Surrogate-model predictions

[ML-estimated HSE06] zinc-blende InP, complex of Sc on the In site and a P vacancy (remark: shallow levels aren't counted): thermodynamic charge transition level (+1/-1) from the valence band = 1.11 eV
[surrogate HSE06] polar orthorhombic HfO2, 1NN complex of the Be interstitial with S at a site normally held by O (remark: shallow levels aren't counted): +6/+4 transition level relative to the CBM (downward) = 5 eV
[ML-estimated HSE06] anatase TiO2 in I41/amd, single Ti vacancy immediately neighbouring substitutional B on the Ti site: binding energy, neutral complex from neutral partners = 0.88 eV
[ML-estimated HSE06] zinc-blende GaAs, single Ge atom replacing Ga next to substitutional S on the As site (remark: shallow levels aren't counted): energy of the +2/0 transition below the conduction band bottom = 0.42 eV
[ML-predicted HSE06] wurtzite AlN, single Sn atom replacing Al directly beside the Be interstitial: binding energy with pair and constituents neutral = 1.14 eV
[ML-predicted r2SCAN] ZrO2, interstitially diffusing Sb in charge state +3, monoclinic: kinetic barrier to long-range diffusion = 2.37 eV
[ML-estimated r2SCAN] Y2O3 in Ia-3, Cu migration by the interstitial mechanism, bixbyite, charge 0: migration energy = 0.75 eV
[estimated HSE06] 4H-SiC, nearest-neighbor pair of substitutional gallium on the carbon sublattice and substitutional fluorine on the carbon sublattice: fixed-charge binding energy for F_C(+3) + Ga_C(-1) → F_C–Ga_C(+2) = 2.07 eV
[estimated HSE06] Si in Fd-3m, +2 state of Hf atom at an interstitial site, diamond-cubic: migration energy = 2.04 eV
[ML-predicted HSE06] wurtzite GaN in P63mc, Be interstitial and an interstitial Be atom on neighbouring sites (remark: shallow levels aren't counted): transition level for +4/+2 relative to the VBM = 2.53 eV
[estimated HSE06] sapphire (Al2O3), substitutional Sn on the Al site and P on the Al sublattice side by side (remark: shallow levels aren't counted): transition level for +1/-1 relative to the VBM = 5.46 eV
[ML-estimated HSE06] h-BN in P63/mmc, C_i interstitial beside yttrium on the boron site: binding energy (positive if they attract) (between neutral defects) = 1.32 eV
[ML-predicted HSE06] rock-salt MgO, nearest-neighbor pair of Te substituting for O and substitutional Se on the O sublattice: binding energy (positive if they attract) (Fermi level at the valence band's top) = -0.51 eV
[surrogate r2SCAN] ZnO, Y_Zn–V_Zn pair in the -1 charge state, wurtzite: migration barrier = 1.28 eV
[ML-estimated HSE06] beta-Ga2O3, N_O-P_O pair (remark: shallow levels aren't counted): E(+6/+4) − E_VBM = 0.59 eV
[estimated HSE06] beta-Si3N4, Mg on the Si site next to substitutional Sc on the Si sublattice: binding energy of the pair in charge state +1 = 1.15 eV